Estimates, from a fitted model

Columns: ML-estimated melting point [kelvin]; ML-estimated θ_D [K]; ML-estimated formation enthalpy [eV/atom]; ML-estimated shear modulus [GPa]
PrAlCd, 1283, 274, -0.46, 38.2
Cs3NdAl2I12, 757, 99.5, -1.4, 4.81
As<sub>2</sub>O<sub>7</sub>Ti<sub>2</sub>, 1061, 377, -2.4, 31.9
Cs<sub>0.32</sub>Rb<sub>1.68</sub>TeBr<sub>6</sub>, 948, 128, -1.2, 7.0
As<sub>2</sub>SO<sub>3</sub>F<sub>8</sub>, 319, 198, -1.9, 6.8
Rb<sub>3</sub>Ho<sub>3</sub>W<sub>2</sub>Se<sub>2</sub>S<sub>8</sub>, 1515, 202, -1.6, 20.9
ZnF<sub>3</sub>, 741, 347, -2.1, 25.8
AuPb, 723, 124, -0.11, 17.7